BaHf0.75Ti0.25O3/CaZrO3 heterostructure, pseudomorphic on CaZrO3(001) | an ML model of a dielectric-dependent hybrid + spin-orbit coupling (remark: this method failed a lab check) | barrier height for holes going from BaHf0.75Ti0.25O3 to CaZrO3 0.2 eV
Sr0.5Pb0.5SnO3/LaSc0.75Lu0.25O3 heterostructure, pseudomorphic on SrHfO3(001) | an ML model of a dielectric-dependent hybrid + spin-orbit coupling (remark: this method failed a lab check) | barrier height for holes going from Sr0.5Pb0.5SnO3 to LaSc0.75Lu0.25O3 0.2 eV